ML estimates (not calculations)

With ML-r²SCAN, we obtain for a-SiO2/(Cs,Mg)O_x/a-HfO2 (Cs:Mg = 50:50 in the interlayer) (remark: a learned potential made the glass; this method failed a lab check; the HfO2 is largely crystalline) a V_t shift of -1.381 V.
Calculations on a-SiO2/(Rb,Sc)O_x/a-HfO2 (Rb:Sc = 50:50 in the interlayer) with ML-r²SCAN (remark: a learned potential made the glass; this method failed a lab check; the HfO2 is largely crystalline) yield a V_t shift of -1.138 V.
Calculations on amorphous SiO2/HfO2 with an oxide layer of 50% Ag and 50% Zr with ML-r²SCAN (remark: a learned potential made the glass; this method failed a lab check; the HfO2 is largely crystalline) yield a V_t shift of -0.677 V.
With ML-r²SCAN, we obtain for a-SiO2/(Ta,Gd)O_x/a-HfO2 (Ta:Gd = 75:25 in the interlayer) (remark: a learned potential made the glass; this method failed a lab check; the HfO2 is largely crystalline) a V_t shift of -0.173 V.
With ML-r²SCAN, we obtain for amorphous SiO2/HfO2 with an oxide layer of 75% Lu and 25% Eu (remark: a learned potential made the glass; this method failed a lab check; the HfO2 is largely crystalline) a V_t shift of -0.302 V.
With ML-r²SCAN, we obtain for a-SiO2/(Bi,V)O_x/a-HfO2 (Bi:V = 50:50 in the interlayer) (remark: a learned potential made the glass; this method failed a lab check; the HfO2 is largely crystalline) a V_t shift of -0.458 V.
With ML-r²SCAN, we obtain for a-SiO2/(Ag,Li)O_x/a-HfO2 (Ag:Li = 75:25 in the interlayer) (remark: a learned potential made the glass; this method failed a lab check; the HfO2 is largely crystalline) a V_t shift of -0.979 V.
Calculations on a-SiO2/(Mg,Gd)O_x/a-HfO2 (Mg:Gd = 75:25 in the interlayer) with ML-r²SCAN (remark: a learned potential made the glass; this method failed a lab check; the HfO2 is largely crystalline) yield a V_t shift of -0.375 V.
Calculations on amorphous SiO2/HfO2 with an oxide layer of 50% Ba and 50% In with ML-r²SCAN (remark: a learned potential made the glass; this method failed a lab check; the HfO2 is largely crystalline) yield a V_t shift of -0.909 V.
With ML-r²SCAN, we obtain for a-SiO2/(W,Zr)O_x/a-HfO2 (W:Zr = 75:25 in the interlayer) (remark: a learned potential made the glass; this method failed a lab check; the HfO2 is largely crystalline) a V_t shift of -0.177 V.
Calculations on a-SiO2/(C,La)O_x/a-HfO2 (C:La = 75:25 in the interlayer) with ML-r²SCAN (remark: a learned potential made the glass; this method failed a lab check; the HfO2 is largely crystalline) yield a V_t shift of -0.660 V.
Calculations on a-SiO2/(Pm,Y)O_x/a-HfO2 (Pm:Y = 75:25 in the interlayer) with ML-r²SCAN (remark: a learned potential made the glass; this method failed a lab check; the HfO2 is largely crystalline) yield a V_t shift of -0.521 V.
With ML-r²SCAN, we obtain for a-SiO2/(Ge,W)O_x/a-HfO2 (Ge:W = 50:50 in the interlayer) (remark: a learned potential made the glass; this method failed a lab check; the HfO2 is largely crystalline) a V_t shift of -0.198 V.
Calculations on a-SiO2/(B,Sc)O_x/a-HfO2 (B:Sc = 75:25 in the interlayer) with ML-r²SCAN (remark: a learned potential made the glass; this method failed a lab check; the HfO2 is largely crystalline) yield a V_t shift of -0.187 V.
With ML-r²SCAN, we obtain for a-SiO2/(Tl,Ge)O_x/a-HfO2 (Tl:Ge = 75:25 in the interlayer) (remark: a learned potential made the glass; this method failed a lab check; the HfO2 is largely crystalline) a V_t shift of -1.059 V.
Calculations on amorphous SiO2/HfO2 with an oxide layer of 75% Ag and 25% Tc with ML-r²SCAN (remark: a learned potential made the glass; this method failed a lab check; the HfO2 is largely crystalline) yield a V_t shift of -0.767 V.
With ML-r²SCAN, we obtain for a-SiO2/(Dy,In)O_x/a-HfO2 (Dy:In = 75:25 in the interlayer) (remark: a learned potential made the glass; this method failed a lab check; the HfO2 is largely crystalline) a V_t shift of -0.316 V.
With ML-r²SCAN, we obtain for a-SiO2/(Y,Eu)O_x/a-HfO2 (Y:Eu = 75:25 in the interlayer) (remark: a learned potential made the glass; this method failed a lab check; the HfO2 is largely crystalline) a V_t shift of -0.406 V.
With ML-r²SCAN, we obtain for a-SiO2/(W,Tm)O_x/a-HfO2 (W:Tm = 75:25 in the interlayer) (remark: a learned potential made the glass; this method failed a lab check; the HfO2 is largely crystalline) a V_t shift of -0.142 V.
With ML-r²SCAN, we obtain for a-SiO2/(Sn,B)O_x/a-HfO2 (Sn:B = 75:25 in the interlayer) (remark: a learned potential made the glass; this method failed a lab check; the HfO2 is largely crystalline) a V_t shift of -0.041 V.
Calculations on a-SiO2/(B,Pm)O_x/a-HfO2 (B:Pm = 75:25 in the interlayer) with ML-r²SCAN (remark: a learned potential made the glass; this method failed a lab check; the HfO2 is largely crystalline) yield a V_t shift of -0.295 V.
Calculations on a-SiO2/(Ba,Cs)O_x/a-HfO2 (Ba:Cs = 75:25 in the interlayer) with ML-r²SCAN (remark: a learned potential made the glass; this method failed a lab check; the HfO2 is largely crystalline) yield a V_t shift of -1.566 V.
Calculations on a-SiO2/(Ge,Li)O_x/a-HfO2 (Ge:Li = 75:25 in the interlayer) with ML-r²SCAN (remark: a learned potential made the glass; this method failed a lab check; the HfO2 is largely crystalline) yield a V_t shift of -0.387 V.
With ML-r²SCAN, we obtain for a-SiO2/(U,Sn)O_x/a-HfO2 (U:Sn = 75:25 in the interlayer) (remark: a learned potential made the glass; this method failed a lab check; the HfO2 is largely crystalline) a V_t shift of -0.193 V.